A fitted model's guesses for possibly hypothetical materials.

ML-r2SCAN+rVV10 predicts that the Zr$_2$Ni(211) (I4/mcm)/YOF(0001) (R$\bar{3}$m) interface (remark: this method failed a lab check) has a work of separation per unit area of 0.8 J/m².